According to ML-r²SCAN+rVV10 and HSE06, CoCs₂Se₂ in Ibam has a strongest infrared line's intensity of 218 km/mol.
At the ML-r2SCAN level, PdSn₃Zn₃₇Ba₃ in Imm2 shows a states at Fermi level of 0.263 per eV per atom.